Crystal  Space group  Functional  Zero-frequency electronic birefringence Δn(0)
La4U3Si4O17  C2/m  ML-r2SCAN+U shifted to the HSE06 gap  0.101
NaLiSnO3  C2/m  ML-r2SCAN shifted to the HSE06 gap  0.043
Nb8As3PO24F4  P1  ML-r2SCAN shifted to the HSE06 gap  0.108
NaZn2EuF8  I4/mmm  ML-r2SCAN shifted to the HSE06 gap  0.0128
Ba2Y4MgSi7O24  C222_1  ML-r2SCAN shifted to the HSE06 gap  0.072
Rb2MoS4  C2/m  ML-r2SCAN shifted to the HSE06 gap  0.055
PbMgTeO6  P-1  ML-r2SCAN+rVV10 shifted to the HSE06 gap  0.085
BaMnO2  I-42d  ML-r2SCAN+U shifted to the HSE06 gap  0.0268
Bi3Sb15P2Se30  P3  ML-r2SCAN shifted to the HSE06 gap  0.257
KAlH4  Ama2  ML-r2SCAN shifted to the HSE06 gap  0.0135
SbBiOSe2  P4/nmm  ML-r2SCAN+rVV10 shifted to the HSE06 gap  2.04
Sr3ZrMo2O9  C2  ML-r2SCAN+U shifted to the HSE06 gap  0.36
LiBeAcF6  P2_1/m  ML-r2SCAN shifted to the HSE06 gap  0.0094
Ra7MnFe6F34  C2/m  ML-r2SCAN+U shifted to the HSE06 gap  0.0130
La3Pa4SbO16  C2/m  ML-r2SCAN+U shifted to the HSE06 gap  0.066
BaSn4(PO4)6  R-3  ML-r2SCAN shifted to the HSE06 gap  0.0079